Estimates, from a fitted model

For each compound: ML-estimated lattice part of the thermal conductivity [W/mK]; ML-estimated volume per atom [Å^3]; ML-estimated tensile modulus [GPa]
Yb-Fe-Zn compound YbFe2Zn10 2.56 15.15 130
aluminum molybdenum sulfide AlMo3S4 6.3 17.83 100
Eu0.96Fe3.2Ru0.8Sb11.94 1.51 22.9 130
YSb12Os4 1.75 23.3 140
Yb0.94Fe3.92Ru0.08Sb12.07 1.21 22.2 130
ruthenium iron cobalt antimonide Ru0.04Fe0.96CoSb 5.0 15.63 150
Al3Os 5.5 15.64 220
potassium vanadium antimonide K7VSb4 0.61 37.5 20
zirconium lutetium nitride ZrLuN 15.4 16.76 190
zinc vanadium sulfide ZnV4S8 5.1 17.45 100